NbAs glass (atomic ratio Nb:As = 39:61)
functional: ML-r²SCAN+rVV10
remark: a learned potential made the glass
ΔEf: -0.41 eV/atom

GeTeS glass (atomic ratio Ge:Te:S = 11:41:48)
functional: ML-r²SCAN+rVV10
remark: a learned potential made the glass
density (d): 4.09 g/cm3

sinoite (Si2ON2), (110) facet
functional: ML-r²SCAN
surface energy: 2.08 J m-2

amorphous Al93Y7 oxynitride with 50% N
functional: ML-r²SCAN+rVV10
remark: a learned potential made the glass
ΔEf: -2.27 eV/atom

PdAl3 (P63/mmc)
functional: ML-r²SCAN
heat of formation: -0.43 eV/atom

tetragonal KTcO4 (I4_1/a, #88), mercury dopant on an oxygen site
functional: ML-r²SCAN with HSE06 band edges
remark: further charges may be stable
donor level (+/0) above Ev: 3.11 eV

amorphous Zn54Mg28Hf15Sb3 oxide
functional: ML-r²SCAN+rVV10
remark: a learned potential made the glass
density (d): 5.79 g/cm3

rhombohedral Dy3Ir7B2 (R-3m, #166)
functional: ML-r²SCAN
heat of formation: -0.84 eV/atom

amorphous Mo61Si39 oxynitride with 34% N
functional: ML-r²SCAN with HSE06's shift
remark: a learned potential made the glass; this method failed a lab check
estimated optical band gap (Tauc): 3.26 eV

crystalline TiRh/a-Al2O3, with 2 interfacial O atoms per nm²
functional: ML-r²SCAN
remark: a learned potential made the glass; this method failed a lab check
effective work function (EWF): 4.20 eV

amorphous Ca76Al16Si8 oxide
functional: ML-r²SCAN with HSE06's shift
remark: a learned potential made the glass; this method failed a lab check
estimated optical band gap (Tauc): 4.93 eV

orthorhombic YOI(010) surface (Imm2, #44)
functional: ML-r²SCAN+rVV10
surface energy: 0.19 J m-2